A fitted model's guesses for materials that may not exist (not calculations):

We ran ML-r²SCAN+U on Fe₂O₆U [No. 162] (absolute temperature 300 K) and found that its median speed (heat carriers) is 3.05 km/s.
We ran ML-r²SCAN+U on Ni₂O₃V [No. 164] (absolute temperature 300 K) and found that its median speed (heat carriers) is 3.64 km/s.